Surrogate-model predictions

estimated DFT (r2SCAN) predicts that Ru migration by the interstitial mechanism in HfO2 (P21/c) (monoclinic, charge +4) has a migration barrier of 3.18 eV.